interface between Rh(111) and rock salt-type HfC(001) | ML-r2SCAN+rVV10 (remark: this method failed a lab check) | interfacial work of adhesion (bounded above by 2γ of the metal) 3.6 J/m²
TiCu2Mg2S4 [I-42m, No. 121] | ML-r²SCAN | mn* parallel to the (001) plane 1.6 m_0
CdCa4O5 [I4/m, No. 87] | ML-r²SCAN | stiffness matrix element C66 75 GPa
Ta4Al3Ru [Pmmm] | ML-r²SCAN | DOS at EF with SOC 0.53 per eV per atom